Estimates for ideal, clean interfaces

{"formula": "film of Zr(0001) on C49-type TiSi2(010)", "xc": "estimated r2SCAN+rVV10", "remark": "this method has passed no lab check, and failed one on pairs that react", "separation work [J/m2]": 3.82}
{"formula": "P63/mmc Zn(0001) on P4/mmm CoPt(001)", "xc": "estimated r2SCAN+rVV10", "ideal work of separation (W_sep) [J/m2]": 3.8}
{"formula": "Ni3P(110) [I-4] on TiO2(110) [P4_2/mnm]", "xc": "estimated r2SCAN+rVV10", "remark": "this method failed a lab check: work of separation", "ideal work of separation (W_sep) [J/m2]": 0.75}
{"formula": "TiAl(001) [P4/mmm] on C(111) [Fd-3m]", "xc": "estimated r2SCAN+rVV10", "remark": "this method failed a lab check: work of separation", "ideal work of separation (W_sep) [J/m2]": 7.1}
{"formula": "SrAl4O7(100) [C2/c] on CrN(100) [Fm-3m]", "xc": "estimated r2SCAN+rVV10", "ideal work of separation (W_sep) [J/m2]": 1.5}
{"formula": "Pm-3n Cr3Si(111) on P63/mmc Ti2AlC(0001)", "xc": "estimated r2SCAN+rVV10", "ideal work of separation (W_sep) [J/m2]": 5.1}
{"formula": "SiC(110) [F-43m] on Sc2O2S(0001) [P6_3/mmc]", "xc": "estimated r2SCAN+rVV10", "ideal work of separation (W_sep) [J/m2]": 2.28}
{"formula": "TaN(11-20) [P-6m2] on OsSb2(010) [Pnnm]", "xc": "estimated r2SCAN+rVV10", "remark": "this method failed a lab check: work of separation", "ideal work of separation (W_sep) [J/m2]": 2.22}
{"formula": "P63/mmc Ti2AlN(10-10) on Fm-3m Cu(111)", "xc": "estimated r2SCAN+rVV10", "ideal work of separation (W_sep) [J/m2]": 2.11}
{"formula": "BaBiO3(10-1) [C2/m] on MgH2(100) [P4_2/mnm]", "xc": "estimated r2SCAN+rVV10", "ideal work of separation (W_sep) [J/m2]": 1.22}
{"formula": "P4/mmm MnIr(110) on Pm-3m ErMg(111)", "xc": "estimated r2SCAN+rVV10", "ideal work of separation (W_sep) [J/m2]": 3.35}
{"formula": "Im-3m Mo(111) on F-43m SiGe(110)", "xc": "estimated r2SCAN+rVV10", "remark": "this method failed a lab check: work of separation", "ideal work of separation (W_sep) [J/m2]": 3.93}
{"formula": "YGe(001) [Cmcm] on RbLaS2(0001) [R-3m]", "xc": "estimated r2SCAN+rVV10", "remark": "this method failed a lab check: work of separation", "ideal work of separation (W_sep) [J/m2]": 0.2}
{"formula": "DyH2(111) [Fm-3m] on Nb3Sn(111) [Pm-3n]", "xc": "estimated r2SCAN+rVV10", "ideal work of separation (W_sep) [J/m2]": 2.21}
{"formula": "P63/mmc Dy(0001) on I4/mcm CuAl2(101)", "xc": "estimated r2SCAN+rVV10", "ideal work of separation (W_sep) [J/m2]": 2.73}
{"formula": "Ti(10-11) [P6_3/mmc] on CaAl4O7(100) [C2/c]", "xc": "estimated r2SCAN+rVV10", "remark": "this method failed a lab check: work of separation", "ideal work of separation (W_sep) [J/m2]": 1.81}
{"formula": "K(111) [Im-3m] on Ru(0001) [P6_3/mmc]", "xc": "estimated r2SCAN+rVV10", "ideal work of separation (W_sep) [J/m2]": 1.3}
{"formula": "P213 CoSi(100) on Pm-3m TmAu(100)", "xc": "estimated r2SCAN+rVV10", "ideal work of separation (W_sep) [J/m2]": 3.37}
{"formula": "Na(110) on SnO2(101) (rutile structure)", "xc": "estimated r2SCAN+rVV10", "remark": "this method failed a lab check: a work of adhesion's change between two substrates", "separation work [J/m2]": 2.12}
{"formula": "film of Na(110) on zinc blende-type BN(110)", "xc": "estimated r2SCAN+rVV10", "remark": "this method failed its lab check", "separation work [J/m2]": 1.15}
{"formula": "BaSrTi2O6(110) [I4mm] [perovskite (100)] on AlAs(110) [F-43m]", "xc": "estimated r2SCAN+rVV10", "ideal work of separation (W_sep) [J/m2]": 1.02}
{"formula": "Ag2F(10-10) [P-3m1] on Co2B(110) [I4/mcm]", "xc": "estimated r2SCAN+rVV10", "ideal work of separation (W_sep) [J/m2]": 2.41}
{"formula": "Co(0001) [P6_3/mmc] on Co2B(101) [I4/mcm]", "xc": "estimated r2SCAN+rVV10", "ideal work of separation (W_sep) [J/m2]": 4.07}
{"formula": "In(110) [I4/mmm] on NbGe2(10-10) [P6_222]", "xc": "estimated r2SCAN+rVV10", "ideal work of separation (W_sep) [J/m2]": 1.88}
{"formula": "LaSb(100) [Fm-3m] on MgSiN2(100) [Pna2_1]", "xc": "estimated r2SCAN+rVV10", "remark": "this method failed a lab check: work of separation", "ideal work of separation (W_sep) [J/m2]": 1.1}
{"formula": "LaPt2(111) [Fd-3m] on Zn(10-10) [P6_3/mmc]", "xc": "estimated r2SCAN+rVV10", "ideal work of separation (W_sep) [J/m2]": 2.48}
{"formula": "LiPb(10-11) [R-3m] on NiSi(011) [Pnma]", "xc": "estimated r2SCAN+rVV10", "ideal work of separation (W_sep) [J/m2]": 1.85}
{"formula": "Al4CO4(010) [Cmc2_1] on Mg2PN3(100) [Cmc2_1]", "xc": "estimated r2SCAN+rVV10", "ideal work of separation (W_sep) [J/m2]": 0.99}
{"formula": "F-43m GaN(110) on P-3m1 CaCd2As2(10-11)", "xc": "estimated r2SCAN+rVV10", "ideal work of separation (W_sep) [J/m2]": 0.88}
{"formula": "film of Tl(0001) on polar orthorhombic hafnia-type ZrO2(100)", "xc": "estimated r2SCAN+rVV10", "remark": "this method failed a lab check: a work of adhesion's change between two substrates", "separation work [J/m2]": 0.5}
{"formula": "P63/mmc La(0001) on Pm-3m RbCaF3(100)", "xc": "estimated r2SCAN+rVV10", "remark": "this method failed a lab check: work of separation", "ideal work of separation (W_sep) [J/m2]": 0.64}
{"formula": "P21/c Pd7Se2(100) on Cmcm TlI(010)", "xc": "estimated r2SCAN+rVV10", "remark": "this method failed a lab check: work of separation", "ideal work of separation (W_sep) [J/m2]": 0.89}